Q: What does ML-r2SCAN give for tetragonal Sr3GaN3 [P4/mmm]?
A: The ε(0) is 17.7.